Estimates, from a fitted model

# ML-estimated Debye temperature θ_D [K]; ML-estimated ΔH_f [eV per atom]; ML-estimated thermal conductivity [W/(m K)]; ML-estimated average atomic volume [Å³/atom]; ML-estimated bulk modulus [GPa]
CeAlSn (space group No. 109): 320 -0.66 2.7 25.7 72
Bi₂PPt: 160 -0.26 8 24.0 80
LiSiPt₂ (space group No. 225): 260 -0.77 46 13.06 190
CsHoZnS₃: 220 -1.8 1.3 26.6 32
YbCuIr: 210 -0.48 16 16.82 150
LaCo2P1.2Ge0.8: 370 -0.9 13 16.44 110
CoReMo: 410 -0.06 22 13.58 310
Na₄Cu₃P₄H₁₈O₂₄: 440 -1.6 2.1 9.53 39
TiGeRh₂ (space group No. 225): 340 -0.8 6.8 13.98 210
CoMnRuSn: 310 -0.19 10 14.25 180
Ga3Sc2Ru: 370 -0.71 14 16.98 120
Ir₇In (space group No. 225): 360 -0.03 65 14.69 300
AlSb₂: 250 -0.16 6.9 26.9 50
NbW₂: 340 0.00 67 16.82 280
Pr₃Ru₁.₈₉Pt₆.₈₅Se₀.₁₅ (space group No. 65): 230 -0.75 10 18.52 160
SiCrS3: 340 -0.9 2.8 19.18 40